# Output of a DFT surrogate

With ML-DFT-r2SCAN, we obtain for the Au20 Ba3 Ca4 Ga5 Si3(0 0 1) surface in P4/nmm, No. 129 a work function of 2.93 eV. With ML-DFT-r2SCAN, we obtain for the (213) surface of CaSm2FeS5 in I4/mcm a work function of 4.51 eV.